Estimates, from a fitted model

Each compound, then its ML-estimated band gap [electron-volts]
tetragonal LaO0.85Pt0.15Br (P4/nmm): 3.79
PbBiO2I0.2Cl0.8: 2.46
BaScAgS3: 2.24
Sb2Se2.71S0.29: 1.17
BaCd1.99Zn0.01As2: 0.61
Gd4ScBiS9: 1.49
Cs2I6LiSc: 3.16
Cd0.48Zn0.52Se: 2.10